{"compound": "PrThTeAsS2", "space_group": "P213", "method": "ML-r2SCAN and HSE06", "static εr": 18.6}
{"compound": "tetragonal CdMgTe2", "space_group": "#122", "method": "ML-r2SCAN and r2SCAN+rVV10", "static εr": 8.6}
{"compound": "Y2Be2GeO7", "space_group": "P-421m", "method": "ML-r2SCAN meta-GGA", "static εr": 11.8}
{"compound": "BaSrNiTeO6", "space_group": "F-43m", "method": "ML-r2SCAN+U, with HSE06's ε∞", "static εr": 17.2}
{"compound": "tetragonal Rh2ZnSiS6", "space_group": "#141", "method": "ML-r2SCAN and r2SCAN+rVV10", "static εr": 11.4}
{"compound": "triclinic C8H17NO2", "space_group": "#2", "method": "ML-r2SCAN+U and HSE06", "static εr": 3.62}
{"compound": "orthorhombic FeLiBr3", "space_group": "#62", "method": "ML-r2SCAN+U and HSE06", "static εr": 9.7}
{"compound": "tetragonal InNaSe2", "space_group": "#122", "method": "ML-r2SCAN and r2SCAN+rVV10", "static εr": 7.7}
{"compound": "cubic Cd3MgTe4", "space_group": "#215", "method": "ML-r2SCAN meta-GGA", "static εr": 9.6}
{"compound": "rhombohedral NaYO2", "space_group": "#166", "method": "ML-r2SCANh", "static εr": 13.2}
{"compound": "rhombohedral PbGd3O6", "space_group": "#148", "method": "ML-r2SCAN, with HSE06's ε∞", "static εr": 17.2}
{"compound": "LaSrO3", "space_group": "Pbcm", "method": "ML-r2SCAN meta-GGA", "static εr": 20.2}